Machine-learning estimates, not calculations

At the ML-estimated r2SCAN+rVV10 level, monoclinic Ir₄Si₅(101̄) on hexagonal AuSn(101̄1) shows a work of separation of 2 J/m².

At the ML-estimated r2SCAN+rVV10 level, rhombohedral AgInO₂(011̄2) on orthorhombic FeP₂(010) shows a work of separation of 1.6 J/m².

According to ML-estimated r2SCAN+rVV10, δ-NbN(100) on trigonal IrGe₄(101̄1) has a work of separation of 1.8 J/m².

At the ML-estimated r2SCAN+rVV10 level, CsCl-type PrHg(100) on bcc W(110) shows a work of separation of 3.2 J/m².

At the ML-estimated r2SCAN+rVV10 level, hexagonal Co(0001) on orthorhombic YSi(001) shows a work of separation of 2.8 J/m².

At the ML-estimated r2SCAN+rVV10 level, α-Pt₂Si(101) on orthorhombic TcP₃(100) (remark: this method failed a lab check: work of separation) shows a work of separation of 2.2 J/m².

According to ML-estimated r2SCAN+rVV10, orthorhombic V₃B₄(110) on cubic CdTe(100) (remark: this method failed a lab check: work of separation) has a work of separation of 1.3 J/m².

At the ML-estimated r2SCAN+rVV10 level, hexagonal Co(0001) on orthorhombic BaCu₂Se₂(100) (remark: this method failed a lab check: work of separation) shows a work of separation of 2.1 J/m².